# Predictions of a model fitted to DFT for real and hypothetical materials

Within ML-r2SCAN+U, Sr₂MnSnO₆ [P4/mmm, #123] is found to have a C66 of 108.3 GPa.